Surrogate-model predictions

crystal, theory, remark, work of separation per unit area [J/m2]
cubic SrHg (100) grown on trigonal La₂O₃ (011̄1), ML-r2SCAN+rVV10, this method failed a lab check: work of separation, 0.75